Estimates, from a fitted model

# ML-estimated formation enthalpy [eV/at.]
lithium manganese nitride (LiMnN), -0.58
lanthanum scandium oxide (La3Sc5O12), -3.91
Sr(HO)2, -2.01
Sn1.8N1.2O6, -0.94
Cs2Sr3I8, -1.91
AlPd3 intermetallic [P4/mbm], -0.68
manganese dihydride, -0.12
SrLiN [Pnma], -0.60
cobalt(III) bromide, -0.59
sodium titanium oxide (Na4TiO5), -2.24
In7Ru3, -0.16
potassium hexachloroplumbate [Fm-3m], -1.51
hafnium nitride (Hf6N) [P-31m], -0.65
sodium thallium oxide (NaTlO), -1.06
Ni2MnSi, -0.44
potassium rubidium tin fluoride (KRbSnF6), -2.96
Y0.7Sc0.3Al3 [Pm-3m], -0.48
titanium rhodium silicide (TiRh2Si), -0.95
Cs2NaGeP3O10, -2.47
ScFeF6 [R-3], -3.39
GaSn [P63/mmc], -0.03
Li5NbO5, -2.51
ZrSn intermetallic, -0.69
Sc5Co4 intermetallic, -0.34
IrSe4, -0.34
iodine trifluoride, -1.33
Rh1.4Pt0.6 intermetallic [Pmma], -0.02
Li2S5, -0.64
SrTl3, -0.33
Os0.6Ru0.4Cl4, -0.65
magnesium platinum chloride (MgPtCl6), -1.18
potassium sodium europium chloride (K2NaEuCl6), -2.33